Estimated by a model fitted to DFT

When a complex of a Ge atom occupying a Si site and interstitial Co in zinc-blende SiC is calculated with ML-HSE06, the Fermi-level-dependent binding energy at the valence band's top is -0.11 eV.

When a nearest-neighbor pair of a H interstitial and Be substituting for Ga in zinc-blende GaAs in F-43m is calculated with ML-estimated HSE06, the association energy for Be_Ga(-1) + H_i(+1) → Be_Ga–H_i(0) is 0.74 eV.

When interstitial H beside substitutional Mn on the Al sublattice in w-AlN is calculated with ML-estimated HSE06, the binding energy, neutral complex from neutral partners is 3.09 eV.

When a Ni_i interstitial beside a Mo atom at an interstitial site in bulk 2H-MoS2 is calculated with estimated HSE06, the binding energy (Fermi level at mid-gap) is 0.13 eV.

We ran estimated HSE06 on interstitial Cl next to interstitial vanadium (V, which isn't a vacancy) in bixbyite In2O3 in Ia-3 and found that its pair binding energy (neutral pair from neutral constituents, energy cost of separating the pair) is 0.1 eV.

We ran estimated HSE06 on the Ag-on-Zr substitution as a nearest neighbour of substitutional In on the Zr site in monoclinic ZrO2 and found that its complex binding energy for total charge 0 is 0.85 eV.

When N at an interstitial site paired with Sn occupying one Hf site at nearest-neighbour distance in monoclinic HfO2 is calculated with estimated HSE06, the pair binding energy at total charge +3 is 0.56 eV.

When interstitial Cu next to interstitial O in quartz (SiO2) in P3221 is calculated with ML-predicted HSE06, the binding energy of the -1 complex is 3.06 eV.

When the Ga_Si substitutional defect paired with S at a site normally held by Ge at nearest-neighbour distance in zinc-blende SiGe in F-43m (an ordered alloy) is calculated with estimated HSE06, the binding energy (attraction positive) for Ga_Si(-1) + S_Ge(+2) → Ga_Si–S_Ge(+1) is 1.19 eV.

We ran ML-estimated HSE06 on a nearest-neighbor pair of Sn replacing a Si atom and C at an O site in hafnon, HfSiO4 and found that its defect-pair binding energy for C_O(+6) + Sn_Si(0) → C_O–Sn_Si(+6) is 0.57 eV.

We ran estimated HSE06 on Ge on Sn's site next to interstitial C in α-SnO in P4/nmm and found that its binding energy (positive if they attract) (Ge_Sn(0) + C_i(+2) → Ge_Sn–C_i(+2)) is 0.47 eV.

When Be on Al's site next to Si on Al's site in α-Al2O3 is calculated with ML-estimated HSE06, the binding energy (attraction positive) for Be_Al(-1) + Si_Al(-1) → Be_Al–Si_Al(-2) is 0.02 eV.

We ran estimated HSE06 on Mo occupying one Zn site next to a single Lu atom replacing Zn in sphalerite ZnSe and found that its fixed-charge binding energy (q = +2) is -0.18 eV.

We ran ML-predicted HSE06 on a lanthanum atom occupying an yttrium site next to tantalum on the yttrium site in bixbyite Y2O3 and found that its neutral complex dissociation energy is 0.21 eV.

We ran estimated HSE06 on In substituting for Zn in the first coordination shell of Al substituting for Zn in zinc-blende ZnS and found that its equilibrium binding energy at mid-gap is -0.33 eV.

When F on N's site next to interstitial N in wurtzite GaN in P63mc is calculated with ML-HSE06, the complex binding energy for total charge +1 is 3.03 eV.